# Approximate values from a learned model for possibly hypothetical materials

With ML-HSE06 hybrid DFT, we obtain for LiMgBi [Pca2₁] a predicted band gap of 0.84 eV. Calculations on NaNbN₂ [I4̄2d] with ML-evGW0 yield a predicted band gap of 3.68 eV. Calculations on PuWSeO8 [P-3m1] with ML-HSE06 hybrid DFT yield a predicted band gap of 2.51 eV. Calculations on Na₁₂Hg₁₁CdSb₁₂Se₃₆ [Cm] with ML-HSEsol yield a predicted band gap of 1.45 eV. With ML-G0W0 with spin-orbit coupling, we obtain for Ag2MgSiTeS3 [Cm] a predicted band gap of 2.16 eV. Calculations on Na₃Lu₂H₃PbF₁₄ [C2/c] with ML-HSE06 hybrid DFT yield a predicted band gap of 7.31 eV. Calculations on Rb2ReBr5Cl [I4mm] with ML-HSE06 hybrid DFT yield a predicted band gap of 2.67 eV. Calculations on CsSrP₃O₉ [R3] with ML-HSE06 hybrid DFT yield a predicted band gap of 7.19 eV. Calculations on HoCu₂NpS₄ [Pmn2₁] with ML-HSE06 hybrid DFT (remark: 4f levels left out) yield a predicted band gap of 2.03 eV. Calculations on NaPaTe₂ [R3̄m] with ML-HSE06 hybrid DFT yield a predicted band gap of 0.00 eV. With ML-HSE06 hybrid DFT, we obtain for TlPb₂InBr₆ [R3] a predicted band gap of 3.11 eV. With ML-HSE06 hybrid DFT, we obtain for La₂CoMoPtO₉ [Cmcm] a predicted band gap of 2.17 eV. Calculations on Au3HgCd2 [P4/nmm] with ML-HSE06 hybrid DFT yield a predicted band gap of 0.00 eV. With ML-HSE06 hybrid DFT, we obtain for Gd₂H₂BrCl₃ [P3m1] a predicted band gap of 5.01 eV. Calculations on RuPS [P2₁3] with ML-HSE06 hybrid DFT yield a predicted band gap of 0.11 eV. Calculations on NaKNpS₃ [C2/c] with ML-HSE06 hybrid DFT yield a predicted band gap of 2.43 eV. With an ML model of an optimally tuned hybrid with spin-orbit coupling, we obtain for Li2BaSnTe4 [I-42m] a predicted band gap of 1.49 eV. With ML-HSE06 hybrid DFT, we obtain for PaUO₅ [C2/c] a predicted band gap of 3.40 eV. Calculations on Li₂MgTiO₄ [C2/m] with ML-HSE06 hybrid DFT yield a predicted band gap of 4.30 eV. Calculations on BaRh2Ge4S6 [Pbca] with ML-GW (G₀W₀@r2SCAN) yield a predicted band gap of 2.18 eV. With an ML model of an optimally tuned hybrid with spin-orbit coupling, we obtain for CdBe₃(CN₂)₄ [C2] a predicted band gap of 5.34 eV. Calculations on Ba₂InGaO₅ [Cmc2₁] with ML-HSE06 hybrid DFT yield a predicted band gap of 3.78 eV. Calculations on Rb5BaTiVS8 [P2] with ML-GW (G₀W₀@r2SCAN) yield a predicted band gap of 2.73 eV. With ML-HSE06 hybrid DFT, we obtain for CuInHfPt₄ [Pna2₁] a predicted band gap of 0.00 eV. With ML-QSGW, we obtain for YNiRu₂O₇ [I4̄m2] a predicted band gap of 1.48 eV. Calculations on Cs₂Si₇As₆ [C2/m] with ML-HSE06 hybrid DFT yield a predicted band gap of 1.61 eV. With ML-HSE06 hybrid DFT, we obtain for CoFe3O6 [R3] a predicted band gap of 3.00 eV. Calculations on Gd₂₄Sb₂O₄₁ [C2] with ML-HSE06 hybrid DFT yield a predicted band gap of 4.87 eV. With ML-DD-r2SCANH with spin-orbit coupling, we obtain for K₂MgSiTe₄ [I4̄2m] a predicted band gap of 2.35 eV. Calculations on Ba₄Gd₆O₁₉ [I23] with ML-HSE06 hybrid DFT yield a predicted band gap of 4.28 eV. With ML-HSE06 hybrid DFT, we obtain for InSc₂AlO₆ [P1] a predicted band gap of 5.38 eV. With ML-GW (G₀W₀@r2SCAN), we obtain for KTeF₆ [R3̄m] a predicted band gap of 3.81 eV.